Machine-learning estimates, not calculations

## Li (110)/HfPdSn (100)
surrogate r2SCAN+rVV10 results
remark: this method failed a lab check: work of separation
work of interfacial separation: 1.84 J m⁻²

## TaO2 (100)/TiSi2 (001) (Fddd)
surrogate r2SCAN+rVV10 results
work of interfacial separation: 1.83 J m⁻²

## I4/mcm Ta5Si3(110) on Pm-3m LaPd3(110)
surrogate r2SCAN+rVV10 results
work of interfacial separation: 3.69 J m⁻²

## YRh2 (100)/CoAsS (100)
surrogate r2SCAN+rVV10 results
remark: this method failed a lab check: work of separation
work of interfacial separation: 2.9 J m⁻²